Surrogate-model predictions

Task: estimate the estimated HSE06 result for a complex of Cl replacing an O atom and a V_O vacancy in bixbyite In2O3 (Ia-3) (remark: shallow levels aren't counted).
Answer: thermodynamic charge transition level (+2/+1) from the valence band 2.42 eV

Task: estimate the estimated HSE06 result for substitutional B on the Zr site as a nearest neighbour of one Y atom in place of a host Zr atom in HfZrO4 (Pc) (an ordered alloy) (remark: shallow levels aren't counted).
Answer: ε(+1/0) − E_V 0.69 eV